Formula & Functional & Segregation free energy at grain boundaries (ΔF$_{seg}$) [eV] \\
\hline
solid solution of lead in silver at a temperature of 500 K & ML-r2SCAN meta-GGA & -0.32 \\
solid solution of gold in copper at a temperature of 800 K & ML-r2SCAN meta-GGA & -0.32 \\
Sb in hcp Co at 500 K & ML-r2SCAN meta-GGA & -0.61 \\
solid solution of indium in cobalt at a temperature of 500 K & ML-r2SCAN meta-GGA & -0.68 \\
solid solution of zirconium in aluminum at a temperature of 600 K & ML-r2SCAN meta-GGA & -0.44 \\
solid solution of potassium in ruthenium at a temperature of 800 K & ML-r2SCAN meta-GGA & -1.70 \\
solid solution of mercury in silver at a temperature of 800 K & ML-r2SCAN meta-GGA & -0.13 \\
I in Pt at 700 K & ML-r2SCAN meta-GGA & -1.00 \\
Nb impurity in HCP Co at T = 650 K & ML-r2SCAN meta-GGA & -0.49 \\
solid solution of indium in platinum at a temperature of 650 K & ML-r2SCAN meta-GGA & -0.17 \\
Se in Au at 450 K & ML-r2SCAN meta-GGA & -0.50 \\
solid solution of iron in aluminum at a temperature of 550 K & ML-r2SCAN meta-GGA & -0.35 \\
Si in Pd at 550 K & ML-r2SCAN meta-GGA & -0.94 \\
H in Rh at 900 K & ML-r2SCAN meta-GGA & -0.36 \\
solid solution of yttrium in aluminum at a temperature of 450 K & ML-r2SCAN meta-GGA & -0.95 \\
W in Al at 450 K & ML-r2SCAN meta-GGA & -0.36 \\